Estimates, from a fitted model

Columns: ML-estimated highest optical phonon frequency [THz]; ML-estimated Debye θ [K]; ML-estimated thermal conductivity [W m⁻¹ K⁻¹]
tetragonal GdNi2O4 (I4_1/a) is 18.7 423 4.12
Cs2H9Re is 59.1 161 1.44
Cd3Si6H24Se4C6 is 80.0 223 1.98
FeAu2 is 5.81 211 34.8
SrCa2P2 is 7.70 322 4.24
Nb2TeSe6 is 8.85 213 2.85
Cd3AsO4F3 is 25.8 294 2.02
orthorhombic CaSn0.37Pt0.63O3 (Cmcm) is 20.7 439 3.69
Ta2O2F3 is 22.6 321 3.11
Ag0.77Ge0.23 is 4.98 216 42.6
Mg2As1.27P0.73O7 is 35.1 579 3.97
SrNi(TeO4)2 is 23.8 361 2.62
HgB2S4 is 25.1 246 2.20
KSr2Dy6ClO15 is 23.4 390 1.51
SeCl2 is 11.2 137 1.40
Ba0.8Sr0.2Mn2O2 is 14.6 344 2.12
BaCu2Ni3SnS7 is 11.5 290 0.99
NaErSc2S5 is 11.0 330 1.89
Cs2CrS2O10 is 39.4 208 1.52
MgSrH4 is 41.3 473 4.20
Cs2BeCr2Se5 is 14.9 174 0.98
RbLa2ClO3 is 16.1 270 1.76
cubic Ti4Ir2Te (Fd-3m) is 9.88 302 3.15
yttrium(III) telluride (Y2Te3) is 5.35 207 1.69